Rough figures, taken from calculations and perturbed at random

Formula & Space group & System & Method & Remark & Result \\
\hline
α-aluminum(III) oxide & - & C–La complex (C$_\text{O}$–La$_\text{Al}$) & approximate HSE06 hybrid DFT & C_O–La_Al(+6) may not be converged; C_O–La_Al(+4) may not be converged; the host may rearrange around C_O–La_Al(+4); the host may rearrange around C_O–La_Al(+6) & transition level (6+/4+) above E$_{v}$ 1.46 eV \\
monoclinic hafnium(IV) oxide & P2$_{1}$/c & Mg–Sc complex (Mg$_\text{Hf}$–Sc$_\text{Hf}$) & approximate HSE06 hybrid DFT & the host may rearrange around Mg_Hf–Sc_Hf(+1) & donor level (+/0) above E$_{v}$ 0.45 eV \\
wurtzite gallium mononitride & - & In–vacancy complex (In$_\text{Ga}$–Vac$_\text{Ga}$) & approximate HSE06 hybrid DFT & In_Ga–v_Ga can rearrange into a lower defect & acceptor level (0/-) above E$_{v}$ 1.27 eV \\
hafnium zirconate (HfZrO$_{4}$) & Pc & Ta–H complex (Ta$_\text{Hf}$–H$_\text{i}$), ordered alloy & approximate HSE06 hybrid DFT & - & transition level (2+/0) above E$_{v}$ 4.13 eV \\
diamond cubic elemental silicon & - & Al–B complex (Al$_\text{Si}$–B$_\text{Si}$) & approximate HSE06 hybrid DFT & Al_Si–B_Si(0) may not be converged & acceptor level (0/-) above E$_{v}$ 0.8 eV \\
3C-carborundum & F$\bar{4}$3m & carbon divacancy (Vac$_\text{C}$–Vac$_\text{C}$) & approximate HSE06 hybrid DFT & - & double donor level (2+/+) above E$_{v}$ 1.4 eV \\